Estimates, from a fitted model

Key facts about K4UV2O10
• ML-estimated average atomic volume: 15.7 Å³